Machine-learning estimates (not simulated directly)

[ML-r2SCAN meta-GGA] Cs6MgTe4 (space group P63mc): electronic permittivity = 3.84
[ML-HSE06 hybrid DFT] F7K2Pu (space group C2/c): electronic permittivity = 2.39
[ML-HSE06 hybrid DFT] BiCa3GaHI5 (space group P21): electronic permittivity = 4.93
[ML-HSE06 hybrid DFT] Ba4La6NpH9N14 (space group I4): electronic permittivity = 5.48
[ML-r2SCAN meta-GGA] Bi2O9S3 (space group P21/c): electronic permittivity by r2SCAN = 3.96
[ML-HSE06 hybrid DFT] AsLiTe2 (space group C2/m): electronic permittivity = 18.6
[ML-HSE06, on the structure from r2SCAN] CaGeSiO5 (space group C2/c): electronic permittivity in HSE06 = 3.15
[ML-HSE06 hybrid DFT] MgO6PtSe (space group P-31c): electronic permittivity = 4.48
[ML-r2SCAN meta-GGA] HfS5Sm2 (space group Pnma): electronic permittivity = 7.92
[ML-r2SCAN meta-GGA] Ba2Cl8Cs3K (space group P-6m2): electronic permittivity = 2.46
[ML-HSE06 hybrid DFT] Cu6GeS8W (space group F-43m): electronic permittivity = 6.23
[ML-r2SCAN meta-GGA] In6TeS12 (space group R-3): electronic permittivity = 8.4
[ML-r2SCAN meta-GGA] NaPaO3 (space group Pnma): electronic permittivity = 4.05
[ML-r2SCAN meta-GGA] Ba2O12RaW3 (space group Pbcn): electronic permittivity by r2SCAN = 3.75
[ML-HSE06, on the structure from r2SCAN+U] nickel diarsenate (space group C2/m): electronic permittivity = 3.45
[ML-r2SCAN meta-GGA] SnTaO4 (space group P212121): electronic permittivity = 5.34
[ML-r2SCAN meta-GGA] CMg3Te (space group Pm-3m): electronic permittivity by r2SCAN = 9.4
[ML-HSE06 hybrid DFT] Cr2KLaO8 (space group P21/c): electronic permittivity = 3.24
[ML-r2SCAN+U] Cs2Cu7La2NiO9 (space group P2/c): electronic permittivity = 4.76
[ML-r2SCAN+U and HSE06] FeVSi2O6 (space group Pna21): electronic permittivity = 3.26
[ML-r2SCANh] La2O2P2Ti (space group Ima2): electronic permittivity = 10.0
[ML-HSE06 hybrid DFT] CaLa2RhO6 (space group P21/c): electronic permittivity = 5.01
[ML-HSE06 hybrid DFT] double perovskite Ba2LuO6Sb: electronic permittivity = 3.84
[ML-r2SCAN and r2SCAN+rVV10] BaAl2Se4 (space group I422): electronic permittivity = 4.76